crystal & space group & case & functional & remark & result \\
\hline
PbTiO3(210) (P4mm) with a MoO2(100) (P4_2/mnm) overlayer & - & - & ML-r²SCAN+rVV10 with HSE06 band edges & this method failed a lab check & Schottky barrier Φn 1.36 eV \\
Hg0.3125Zn0.6875Se/Al0.1875Ga0.8125As on InP(001) & - & - & ML-HSE06+SOC & this method failed a lab check & valence band discontinuity ΔEv (positive if higher in the first layer) -0.58 eV \\
V2La2AgKO8 & P4/nmm, no. 129 & (102)-oriented surface & ML-r2SCAN meta-GGA & - & ionization potential 3.54 eV \\
AgBaAsTe3 & P2_1/m, no. 11 & at 300 K & ML-r2SCAN meta-GGA & - & κL (isotopically pure) 0.60 W m⁻¹ K⁻¹ \\